Neither calculated nor measured, every value below is a machine-learned model's estimate of what the named method would find. Some random noise has been added.

Note on a complex of interstitial Ru and an interstitial C atom at nearest-neighbour separation in ZnTe: pairing energy (isolated neutral defects minus neutral pair, positive if bound) with estimated HSE06 is 4.13 eV.
Estimated HSE06 puts the neutral binding energy (referenced to the two isolated neutral defects, positive if pairing is favoured) for Sb substituting for Ga and interstitial C side by side in wurtzite GaN at about 1.5 eV.
With the estimated HSE06 functional, the association energy (energy released on pairing, with all species neutral) for the first-neighbour pair formed by a vacancy left by a missing Mo atom and substitutional Au on the Mo site in monolayer MoSe2 works out to 1.04 eV.
For GaP containing a single Mo interstitial and the Ga monovacancy as nearest neighbours, the binding energy (drop in energy from two distant neutral defects to one neutral pair) expected from estimated HSE06 is 4.5 eV.
As for Ta at an interstitial site in the first coordination shell of Ag at an interstitial site in θ-Al2O3, the neutral-pair binding energy (positive when the pair is more stable than its separate neutral parts) with estimated HSE06 comes out at -0.6 eV.
In estimated HSE06, the pair dissociation energy (energy needed to split the neutral pair into isolated neutral defects) associated with interstitial O as a nearest neighbour of Ba at a site normally held by Sc in bixbyite Sc2O3 is 0.6 eV.
Result for the Ta_i defect and interstitial Cr on neighbouring sites in polar orthorhombic HfO2, estimated HSE06 level, neutral complex binding energy: 1.1 eV.
The estimated HSE06 number for the binding energy (neutral pair relative to its separate neutral parts, positive if bound) of one S atom in place of a host O atom immediately neighbouring Re occupying one Al site in rhombohedral LaAlO3 is 0.86 eV.
We consider the nearest-neighbour configuration of interstitial Li and the Fe-on-Al substitution in AlN (P63mc), for which the estimated HSE06 binding energy (energy released when two neutral defects form a neutral pair) is 0.9 eV.
The estimated HSE06 result for the pair binding energy (neutral charge states, negative if unbound) of an interstitial Na atom adjacent to the Mo-on-Ce substitution in fluorite CeO2 is 1.0 eV.
The estimated HSE06 pair binding energy for a defect pair in bulk 2H-WS2 with the As-on-W substitution next to one Al atom in an interstitial position (remark: all defects neutral) is 2.6 eV.
For a pair of adjacent defects in monolayer MoSe2 comprising an adsorbed C atom and B on the Mo sublattice (remark: all defects neutral), the defect-pair binding energy expected from estimated HSE06 is 3.10 eV.
The estimated HSE06 prediction for the pair dissociation energy (energy needed to split the neutral pair into isolated neutral defects) of the H interstitial as a nearest neighbour of an interstitial Zr atom in C is 5.22 eV.
Note on Pt on the Si sublattice immediately neighbouring the Li_i defect in SiO2 (remark: all defects neutral): pairwise binding energy with estimated HSE06 is 6.3 eV.
Result for a single B interstitial with W on the Ce sublattice as its nearest neighbour in fluorite CeO2, estimated HSE06 level, pairing energy (isolated neutral defects minus neutral pair, positive if bound): about 1.0 eV.
For one Hf atom in place of a host W atom and one Zr atom in place of a host W atom side by side in bulk 2H-WS2, the estimated HSE06 pair dissociation energy (energy needed to split the neutral pair into isolated neutral defects) is 0.5 eV.
The estimated HSE06 result for the neutral-state binding energy of F occupying one Se site directly beside In substituting for Mo in monolayer MoSe2 is 2.1 eV.
